Q: What does ML-r2SCAN meta-GGA give for Ca4Zn6Ag6Au [P-1]?
A: The estimated band gap is 0.00 eV.

Task: estimate the ML-r2SCAN meta-GGA result for the Mo(N) alloy at 500 K.
Answer: free energy of segregation to grain boundaries -2.19 eV

Task: estimate the ML-r²SCAN+rVV10 result for a neutral vacant Se site (Va_Se) in BiRb3Se3 [#198] (Se-rich).
Answer: defect formation energy 2.40 eV

Task: estimate the ML-r²SCAN with hybrid band edges result for amorphous Si0.6Nd0.4O1.8 on monolayer WSe2 (remark: a learned potential made the glass; this method failed a lab check; 4f levels left out).
Answer: electron barrier 2.20 eV

Q: What does ML-r2SCAN meta-GGA give for Rh2Si on ZnSe(110)?
A: The interface energy is 1.35 J/m².

Task: estimate the ML-r2SCAN meta-GGA result for Ir8Ni3Ti [#164].
Answer: energy of formation -0.20 eV per atom

Task: estimate the ML-r²SCAN+rVV10 result for Bi4Hg2Rb [#65].
Answer: energy of formation -0.08 eV per atom

Q: What does ML-r2SCAN meta-GGA give for O4RhTa(001) surface [#62]?
A: The ionization potential is 6.05 eV.

Q: What does ML-HSE06 with spin–orbit coupling give for the InxAl1−xP (x = 0.6875)/In0.25Al0.25Ga0.5As0.4375Sb0.5625 heterojunction, coherently strained to (001)-oriented InP (remark: this method failed a lab check)?
A: The hole barrier from the first layer into the second is -0.94 eV.

Task: estimate the ML-HSE06 hybrid DFT result for the Ba self-interstitial (Ba_i) in Ba4Bi2O9 [#14] (remark: further charges may be stable).
Answer: transition level above valence band (+1/0) 2.14 eV

Task: estimate the ML-r2SCAN meta-GGA result for O6SbY3 [#148].
Answer: mean electron mass 2.26 electron masses

Q: What does ML-r²SCAN on a learned potential's paths give for Mg vacancy diffusion in GeMg3O5 [#166] (ion charge: 2, path: the easiest)?
A: The migration barrier is 0.75 eV.